NiY2MgO5 in Pnma, (211) surface
functional: ML-r²SCAN
predicted Eg(surface): 2.28 eV